Estimates, from a fitted model

Each compound, then its ML-estimated ionisation potential [eV]
MgZrO<sub>3</sub> (magnesium zirconium oxide), 7.38
C1 I3, 6.10
Cu5 O11 Se2, 7.78
CH<sub>6</sub>NSiCl<sub>3</sub>, 7.74
CH<sub>5</sub>N<sub>2</sub>SnO<sub>3</sub>, 7.20
Ag2 Cl8 Ga2 S3 Sb2, 7.04
KHgCl3 (Pnma), 7.94
K3Sb2I9, 5.93
PtI<sub>2</sub> (platinum iodide), 5.74
Ga6 Si1 Te14 Zn3, 5.73
Br9 Cd1 I2 Pr3, 7.18
AlS (aluminum sulfide), 6.61
Lu3SbO7, 6.89
Gd<sub>0.01</sub>Zr<sub>0.99</sub>O<sub>2</sub> (gadolinium zirconium oxide), 7.58
PbBr<sub>4</sub> (lead bromide) (C2/c), 7.53
Lu2Se3, 5.85